Machine-learning estimates, not calculations

At the estimated r²SCAN+rVV10 level, a film of NbTe2(10-1) on SrO(100) (remark: this method failed a lab check: work of separation) shows an interfacial work of separation of 0.4 J/m^2. At the estimated r²SCAN+rVV10 level, R-3m NaInS2(10-14) on Amm2 BaTiO3(010) shows an interfacial work of separation of 0.67 J/m^2. At the estimated r²SCAN+rVV10 level, a film of CaF2(111) on CaMg2As2(10-11) shows an interfacial work of separation of 0.47 J/m^2. At the estimated r²SCAN+rVV10 level, a film of Au(110) on TaO2(110) shows an interfacial work of separation of 1.5 J/m^2.